Learned estimates of DFT results

ML-r²SCAN+rVV10 with HSE06 band edges gives the point defect Au_Cd in ordered CdSe0.5S0.5 [P-4m2] (remark: further charges may be stable) an E(0/+) - E_VBM of 0.3 eV. ML-DFT-r2SCAN gives Zr2AuAg3 [P1] an intraband plasma frequency of 2.8 eV.